Approximate values from a learned model for materials that may not exist (not first-principles results).

Mg2Zn7CoMo [Cm] by ML-HSE06 hybrid DFT → ρ 6.57 g/cm3
YRu2Ga2 [I4/mmm] by ML-r2SCAN meta-GGA → average acoustic velocity 2.26 km/s
FePt2 [Cmcm] by ML-r2SCAN meta-GGA → F_vib including zero-point energy at 100 K 20.1 meV per atom
Cs6Ac3La3Ce2O16 [I-4] by ML-r2SCAN+rVV10 shifted to the HSE06 gap → RI at 589 nm (along c) 1.95
tetragonal MoNi2Cu [No. 123] by ML-r2SCAN meta-GGA → imaginary part of the interband dielectric function at 0.75 eV 60
tetragonal La2TiPt4Si3 [No. 115] by ML-r2SCAN meta-GGA → lowest plasmon energy ħω_pl 15.2 eV
orthorhombic ZnRh2O4 [No. 74] by ML-r2SCAN meta-GGA → largest ωLO among the polar modes 656 cm-1
P4/nmm SnO(001) on I41/a SrMoO4(112) by ML-r2SCAN+rVV10 with HSE06 band edges → conduction band offset ΔEc (positive if lower in SrMoO4) -1.04 eV